PrOF (P4/nmm, No. 129) (room temperature) — ML-estimated band gap: 5.29 electronvolts
erbium indium chromium oxide (ErIn₀.₅₆Cr₀.₄₄O₃) (room temperature) — ML-estimated band gap: 3.32 electronvolts
LiP₅H₂O₅N₆ (room temperature) — ML-estimated band gap: 6.02 electronvolts
Zn₀.₀₂₁In₀.₀₀₉Ga₀.₄₁NAl₀.₅₆ (room temperature) — ML-estimated band gap: 4.62 electronvolts
platinum(II) iodide (room temperature) — ML-estimated band gap: 1.58 electronvolts
GeOsS (room temperature) — ML-estimated band gap: 0.80 electronvolts
Ca₀.₈Co₆.₂Te₆I₂O₁₈ (room temperature) — ML-estimated band gap: 2.37 electronvolts
calcium holmium bismuth oxide (Ca₄HoBi₃O₁₀) (Cm, No. 8) (room temperature) — ML-estimated band gap: 3.06 electronvolts
manganese tin nitride (MnSnN₂) (room temperature) — ML-estimated band gap: 1.42 electronvolts
nickel rhodite (room temperature) — ML-estimated band gap: 1.85 electronvolts
Sn₀.₀₅Si₀.₉₅H₄ (room temperature) — ML-estimated band gap: 8.74 electronvolts
indium hafnium nitride (In₀.₀₅Hf₀.₉₅N₁.₂) (Fm-3m, No. 225) (room temperature) — ML-estimated band gap: 2.33 electronvolts